Machine-learning estimates, not calculations

Formula	Theory	Remark	Interfacial work of separation [J m-2]
P4/mmm TiAl(110) on Pmc21 AlInN2(110) [wurtzite (10-10)]	ML-predicted r2SCAN+rVV10	this method failed a lab check: work of separation	2.46
indium(001) deposited on KHgF₃(100)	ML-predicted r2SCAN+rVV10	this method failed a lab check: work of separation	1.5
strontium(001) bonded to pentatitanium trisilicide (10−10)	ML-predicted r2SCAN+rVV10	this method has passed no lab check, and failed one on pairs that react	1.74
molybdenum(110) bonded to hafnium germanate (001)	ML-predicted r2SCAN+rVV10	this method failed a lab check: a work of adhesion's change between two substrates	2.42
P4mm PbTiO3(210) on I-42d MgGeAs2(001)	ML-predicted r2SCAN+rVV10	-	1.22
Ti₃O(10-10) deposited on Nb₃S₄(10-10)	ML-predicted r2SCAN+rVV10	-	2.39
Fm-3m Yb(110) on R-3m PtTe(0001)	ML-predicted r2SCAN+rVV10	-	2.02
sodium selenide (110) deposited on perovskite calcium stannate (100)	ML-predicted r2SCAN+rVV10	-	0.72
P6/mmm MgB2(10-11) on Fm-3m GeTe(100)	ML-predicted r2SCAN+rVV10	this method failed a lab check: work of separation	1.29
AlTi₄N₃(0001) deposited on gallium(II) sulfide (0001)	ML-predicted r2SCAN+rVV10	this method failed a lab check: work of separation	1.89
ruthenium(0001) deposited on lanthanum copper oxysulfide (101)	ML-predicted r2SCAN+rVV10	this method failed a lab check: work of separation	1.96
Fm-3m HgPo(110) on R-3c LaAlO3(10-14)	ML-predicted r2SCAN+rVV10	this method failed a lab check: work of separation	0.67
iron palladium (101) deposited on Co₂FeSi(110)	ML-predicted r2SCAN+rVV10	-	3.5
thallium(0001) bonded to beryllium oxide (11−20)	ML-predicted r2SCAN+rVV10	this method failed a lab check: a work of adhesion's change between two substrates	0.39
indium monotelluride (100) deposited on Cu₂CdSnTe₄(101)	ML-predicted r2SCAN+rVV10	this method failed a lab check: work of separation	0.6
Pbcn V2C(010) on Pm-3m LaPd3(111)	ML-predicted r2SCAN+rVV10	-	3.14